amorphous Hf81Te19 oxide
functional: ML-r2SCAN
remark: a learned potential made the glass
static dielectric constant: 18

amorphous Ge45Si39B10Na6 oxide
functional: ML-r2SCAN
remark: a learned potential made the glass
static dielectric constant: 5.0

Al$_{13.5}$P$_{11.1}$Si$_{9.1}$O$_{66.3}$ glass
functional: ML-r2SCAN
remark: a learned potential made the glass
static dielectric constant: 4.7

amorphous Sn94Y6 oxide
functional: ML-r2SCAN
remark: a learned potential made the glass
static dielectric constant: 15

arsenic-tellurium-selenium glass (49 at.% As, 4 at.% Te and 47 at.% Se)
functional: ML-r2SCAN
remark: a learned potential made the glass
static dielectric constant: 12

non-crystalline tungsten-zirconium-lanthanum (38 at.% W, 38 at.% Zr and 24 at.% La, 2.679 g/cc)
functional: ML-r2SCAN
remark: a learned potential made the glass
static dielectric constant: 18

amorphous Cr75Ca23Al2 oxide
functional: ML-r2SCAN
remark: a learned potential made the glass
static dielectric constant: 11

arsenic-hydrogen glass (82 at.% As and 18 at.% H, 2.196 g/cc)
functional: ML-r2SCAN
remark: a learned potential made the glass
static dielectric constant: 16

Ge$_{26.4}$Al$_{6.6}$La$_{1.7}$O$_{65.3}$ glass
functional: ML-r2SCAN
remark: a learned potential made the glass
static dielectric constant: 7.5

germanium-silicon-tellurium-sulfur glass (28 at.% Ge, 8 at.% Si, 31 at.% Te and 33 at.% S)
functional: ML-r2SCAN
remark: a learned potential made the glass
static dielectric constant: 13

Hf$_{22.1}$In$_{13.5}$O$_{64.4}$ glass
functional: ML-r2SCAN
remark: a learned potential made the glass
static dielectric constant: 18

germanium-arsenic-selenium glass (2 at.% Ge, 38 at.% As and 60 at.% Se)
functional: ML-r2SCAN
remark: a learned potential made the glass
static dielectric constant: 11